{"compound": "Ba2CaAl2As4", "space_group": "C2/m, No. 12", "system": "Li substituting for Ca", "method": "ML-HSE06", "remark": "further charges may be stable", "(0/1−) charge transition level above the VBM [eV]": 0.0}
{"compound": "LaBiCu2O2Se2", "space_group": "P4mm, No. 99", "system": "La-site vacancy", "method": "ML-DD-RSH-CAM", "remark": "further charges may be stable", "(0/1−) charge transition level above the VBM [eV]": 0.0}
{"compound": "GaAl2N3", "space_group": "Cc, No. 9", "system": "C substituting for N", "method": "ML-HSE06", "remark": "further charges may be stable", "(0/1−) charge transition level above the VBM [eV]": 1.5}
{"compound": "GaIn2As3", "space_group": "Cc", "system": "Mn on Ga's site", "method": "ML-HSE06", "remark": "further charges may be stable", "(0/1−) charge transition level above the VBM [eV]": 0.1}
{"compound": "Mo7SiS16", "space_group": "Cm", "system": "S vacancy", "method": "ML-r2SCAN+rVV10 with HSE06 band edges", "remark": "further charges may be stable", "(0/1−) charge transition level above the VBM [eV]": 0.7}
{"compound": "Sr3P2F", "space_group": "C2/c, No. 15", "system": "F-site vacancy", "method": "ML-HSE06", "remark": "further charges may be stable", "(0/1−) charge transition level above the VBM [eV]": 1.9}
{"compound": "SrIn2N2", "space_group": "R-3m, No. 166", "system": "native N interstitial", "method": "ML-r2SCAN with HSE06 band edges", "remark": "further charges may be stable", "(0/1−) charge transition level above the VBM [eV]": 1.0}
{"compound": "Sr2GaAlSe5", "space_group": "Cmc21, No. 36", "system": "N substituting for Se", "method": "ML-r2SCAN+rVV10 with HSE06 band edges", "remark": "further charges may be stable", "(0/1−) charge transition level above the VBM [eV]": 1.0}
{"compound": "SrNb2O4", "space_group": "Pbcm, No. 57", "system": "F substituting for O", "method": "ML-r2SCAN with HSE06 band edges", "remark": "further charges may be stable", "(0/1−) charge transition level above the VBM [eV]": 1.0}
{"compound": "Cu2GaBS4", "space_group": "I-4, No. 82", "system": "Zn substituting for B", "method": "ML-r2SCAN with HSE06 band edges", "remark": "further charges may be stable", "(0/1−) charge transition level above the VBM [eV]": 0.2}
{"compound": "BaCu3InS4", "space_group": "Ama2, No. 40", "system": "Cu-site vacancy", "method": "ML-DD-RSH-CAM", "remark": "further charges may be stable", "(0/1−) charge transition level above the VBM [eV]": 0.2}
{"compound": "BaGeSO6", "space_group": "P312", "system": "interstitial O", "method": "ML-HSE06", "remark": "further charges may be stable", "(0/1−) charge transition level above the VBM [eV]": 3.4}